Estimates from a network trained on simulations for real and hypothetical materials (not calculations).

At the ML-r2SCAN+rVV10 level, fcc Pt(110)/wolframite NiWO4(010) (remark: this method failed a lab check) shows a work of separation of 1.3 J/m².
According to ML-r²SCAN, the (102) surface of LaSiO3F (space group P2_1/c) has a surface energy of 0.8 J/m2.